Learned estimates of DFT results for possibly hypothetical materials (not simulated directly):

When Cd on ZnO(0001) is calculated with ML-r2SCAN, the interface energy is 0.69 J/m².
When CdZnMnTe3 [No. 2] is calculated with ML-HSE06, the estimated band gap is 2.31 eV.
When the (123) surface plane of YCu5S4 [No. 71] (from the bulk band edges) is calculated with ML-HSE06, the ionization potential is 5.09 eV.
We ran an ML model of a learned potential on amorphous Al61Ge39 oxide and found that its density is 3.30 g/cm³.